Estimated by a model fitted to DFT

* bixbyite In2O3 (Ia-3), I_O-H_i complex: estimated HSE06 (remark: shallow levels aren't counted) transition level above valence band (+4/+2) 0.28 eV
* polar orthorhombic HfO2, 1NN complex of interstitial Co with the C_O substitutional defect: ML-predicted HSE06 (remark: shallow levels aren't counted) transition level above valence band (+7/+5) 2.01 eV
* α-quartz SiO2 (P3221), interstitial F next to interstitial vanadium (V, which isn't a vacancy): estimated hybrid DFT (HSE06) (remark: shallow levels aren't counted) transition level above valence band (0/-1) 6.72 eV
* zinc-blende GaAs (F-43m), Si on As's site next to W on Ga's site: ML-HSE06 (remark: shallow levels aren't counted) transition level above valence band (+1/0) 0.75 eV
* β-Ga2O3 (C2/m), one In atom in place of a host Ga atom next to C occupying one Ga site: ML-HSE06 (remark: shallow levels aren't counted) +2/+1 level relative to the VBM 0.43 eV
* beta-Si3N4 (P63/m), C on N's site next to interstitial vanadium (V, which isn't a vacancy): surrogate HSE06 (remark: shallow levels aren't counted) (0/+1) defect level above the top of the valence band 3.16 eV
* rutile TiO2, first-neighbour pair formed by the C interstitial and a vacant Ti site: ML-estimated HSE06 (remark: shallow levels aren't counted) location of ε(+4/0) above the valence band edge 0.73 eV
* HfSiO4 (I41/amd), S_O-Sn_Hf pair: estimated HSE06 (remark: shallow levels aren't counted) transition level above valence band (+2/0) 1.52 eV